# Predictions of a model fitted to DFT for materials that may not exist (not calculations)

We ran ML-DFT-HSE06 on the (10-1) surface of RhSiS [P21/c] (from the bulk band edges) and found that its electron affinity χ is 4.5 eV.